Surrogate-model predictions

surrogate r²SCAN+rVV10 predicts that an I4/mcm Co$_{2}$B (110)/Fm$\bar{3}$m SrSe (100) stack (remark: this method failed a lab check: work of separation) has a work of separation of 1.3 J m⁻².
surrogate r²SCAN+rVV10 gives Fm-3m Cs2SnCl6(111) on Fm-3m SrO(100) a work of separation of 0.4 J m⁻².
surrogate r²SCAN+rVV10 predicts that a Pnma Ni$_{3}$B (010)/P6$_{3}$/mmc Ti$_{2}$AlN (0001) stack has a work of separation of 5.7 J m⁻².
surrogate r²SCAN+rVV10 predicts that I4/mmm Pt2Si(112) on Fm-3m Ir(110) has a work of separation of 3.9 J m⁻².
surrogate r²SCAN+rVV10 gives I4/mcm Hf2Ge(101) on P-421m BaS3(101) (remark: this method failed a lab check: work of separation) a work of separation of 2.3 J m⁻².
surrogate r²SCAN+rVV10 gives a R$\bar{3}$c AlF$_{3}$ (11$\bar{2}$0)/C2/m HgCdO$_{2}$ (11$\bar{1}$) stack a work of separation of 0.7 J m⁻².
surrogate r²SCAN+rVV10 predicts that V(110) on ScN(001) (rock salt structure) (remark: this method failed its lab check) has a work of separation of 2.5 J m⁻².
surrogate r²SCAN+rVV10 predicts that a P6$_{3}$/m Nb$_{3}$S$_{4}$ (10$\bar{1}$0)/I4/mmm Bi$_{2}$O$_{2}$Se (103) stack (remark: this method failed a lab check: work of separation) has a work of separation of 1.4 J m⁻².
surrogate r²SCAN+rVV10 gives a P4/mmm TaRu (111)/P6$_{3}$/mmc MoS$_{2}$ (0001) stack (remark: this method failed a lab check: work of separation) a work of separation of 1.5 J m⁻².
surrogate r²SCAN+rVV10 predicts that Fd-3m ZrMo2(111) on P-3c1 Mg4Nb2O9(0001) (remark: this method failed a lab check: work of separation) has a work of separation of 2.5 J m⁻².
surrogate r²SCAN+rVV10 predicts that R-3m CdCN2(11-20) on P63mc InN(10-10) has a work of separation of 1.6 J m⁻².
surrogate r²SCAN+rVV10 predicts that a Fm$\bar{3}$m CoSi$_{2}$ (110)/R$\bar{3}$m Y$_{2}$C (10$\bar{1}$4) stack has a work of separation of 2.7 J m⁻².
surrogate r²SCAN+rVV10 gives a Pm$\bar{3}$n Cr$_{3}$Si (110)/P2$_{1}$/m HfS$_{3}$ (001) stack (remark: this method failed a lab check: work of separation) a work of separation of 3.2 J m⁻².
surrogate r²SCAN+rVV10 gives I4/mcm TiSb2(101) on Fm-3m LaMg3(110) a work of separation of 1.8 J m⁻².
surrogate r²SCAN+rVV10 predicts that Cmcm TiSi2(010) on I-4 BPO4(100) (remark: this method failed a lab check: work of separation) has a work of separation of 0.8 J m⁻².
surrogate r²SCAN+rVV10 predicts that I4/mcm TiSb2(101) on P21/c Pd7Se2(10-1) has a work of separation of 2.5 J m⁻².
surrogate r²SCAN+rVV10 gives a Fm$\bar{3}$m LaTe (100)/P6$_{3}$/mmc InGaO$_{3}$ (10$\bar{1}$2) stack (remark: this method failed a lab check: work of separation) a work of separation of 2.5 J m⁻².
surrogate r²SCAN+rVV10 predicts that a P6$_{3}$22 Ni$_{3}$N (10$\bar{1}$1)/P6$_{3}$/mmc TaS$_{2}$ (0001) stack has a work of separation of 2.4 J m⁻².